# Properties predicted by machine learning

## Li4Ni5O12 [C2/c]
ML-r2SCAN+U results
volume: 9.09 Å³ per atom

## Sr6Mg7F26 [Immm, #71], for T = 300 K
ML-r2SCAN meta-GGA results
isochoric heat capacity: 2.75 MJ/(m³ K)